A fitted model's guesses for materials that may not exist (not first-principles results).

Formula	Method	Remark	Electron barrier [eV]
monolayer GaTe on IrTe2	ML-r2SCAN+rVV10 with HSE06 band edges	this method failed a lab check	1.1
TiTe2/monolayer SnS contact	ML-r2SCAN+rVV10 with HSE06 band edges	this method failed a lab check	1.7
Td-MoTe2/monolayer PtTe2 contact	ML-r2SCAN+rVV10 with HSE06 band edges	this method failed a lab check	0.8
1T-TaS2/monolayer SnS contact	ML-r2SCAN+rVV10 with HSE06 band edges	this method failed a lab check	1.8
RhTe2/monolayer MoSSe (Se side down) contact	ML-r2SCAN+rVV10 with HSE06 band edges	this method failed a lab check	1.2
IrO2(110)/monolayer PtSe2 contact	ML-r2SCAN+rVV10 with HSE06 band edges	this method failed a lab check	1.1
Ti2CCl2/monolayer GaS contact	ML-r2SCAN+rVV10 with HSE06 band edges	this method failed a lab check	1.1
PdBi2/monolayer Bi2Se3 contact	ML-r2SCAN+rVV10 with HSE06 band edges	this method failed a lab check	-0.8